Estimated by a model fitted to DFT

crystal  theory  remark  W_sep [J/m^2]
Cu3Au(110) deposited on LaRh2(110)  estimated r²SCAN+rVV10  -  3.5
PaIr3(100) deposited on BeS(110)  estimated r²SCAN+rVV10  this method failed a lab check: work of separation  1.7